Crystal & Symmetry & Case & Theory & Remark & Estimated forbidden gap width at the crystal surface [eV] \\
\hline
monoclinic Sr$_5$In$_6$P$_8$ (011) surface & #5 & - & ML-r²SCAN & - & 0.66 \\
BeZnTe2 & P3m1 & (01-12) surface & ML-r2SCAN+rVV10 & - & 2.10 \\
orthorhombic La$_2$STe$_2$ (001) surface & #62 & - & ML-r2SCAN+rVV10 & - & 0.69 \\
NdIn2GaS6 & P21/m & (20-1) surface & ML-r2SCAN+rVV10 & 4f levels left out & 1.63 \\
trigonal GeIBr (02$\bar{2}$1) surface & #156 & - & ML-r2SCAN+rVV10 & - & 2.32 \\
monoclinic AlBr$_2$ (10$\bar{2}$) surface & #12 & - & ML-r2SCAN+U+rVV10 & - & 3.19 \\
monoclinic Ra$_2$Fe$_7$O$_{11}$ (20$\bar{3}$) surface & #12 & - & ML-r²SCAN & - & 0.84 \\
orthorhombic Ba$_2$MoSe$_5$ (101) surface & #62 & - & ML-r²SCAN & - & 0.34 \\
trigonal NaRaPO$_4$ (01$\bar{1}$3) surface & #156 & - & ML-r²SCAN & - & 4.05 \\
tetragonal ordered Mg$_{0.5}$Zn$_{0.5}$Te (110) surface & #122 & - & ML-r2SCAN+rVV10 & - & 2.41 \\
orthorhombic Ga$_2$Te$_3$ (001) surface & #60 & - & ML-r²SCAN & - & 0.91 \\
orthorhombic CoFeO(RuO$_4$) & #62 & (100) surface plane & ML-r2SCAN+U & - & 0.54 \\